Predictions of a model fitted to DFT for possibly hypothetical materials (not calculations):

tetragonal TiAg4 (I4/m, No. 87) was studied in ML-r2SCAN, where its daylight through a 10 nm film equals 24 %.

Within ML-r2SCAN, tetragonal Sn2CoRhBa (I-4m2, No. 119) is found to have a daylight through a 10 nm film of 34 %.

tetragonal CuIr3La2Ge4 (P4/mbm, No. 127) was studied in ML-r2SCAN, where its daylight through a 10 nm film equals 39 %.

cubic AuPdAg2 (Fm-3m, No. 225) was studied in ML-r2SCAN, where its daylight through a 10 nm film equals 36 %.

cubic Fe4GeC2As (F-43m, No. 216) was studied in ML-r2SCAN, where its daylight through a 10 nm film equals 22 %.

Within ML-r2SCAN, tetragonal Rh9Co4Mn3Sc16Ca16 (P-4m2, No. 115) is found to have a daylight through a 10 nm film of 34 %.

Within ML-r2SCAN, Zn6Co36As7P14 (C2/c) is found to have a daylight through a 10 nm film of 23 %.

tetragonal Sc4SiSe3 (I4/mmm, No. 139) was studied in ML-r2SCAN, where its daylight through a 10 nm film equals 44 %.

Within ML-r2SCAN, tetragonal Au3Pd4Hf (I4/mmm, No. 139) is found to have a daylight through a 10 nm film of 16 %.

orthorhombic Sn5ZnSr (Cmc21, No. 36) was studied in ML-r2SCAN, where its daylight through a 10 nm film equals 16 %.

Within ML-r²SCAN+rVV10, hexagonal Bi5HoY3 (P63/mcm, No. 193) is found to have a daylight through a 10 nm film of 20 %.

monoclinic In3PtCa3 (C2/m, No. 12) was studied in ML-r2SCAN, where its daylight through a 10 nm film equals 36 %.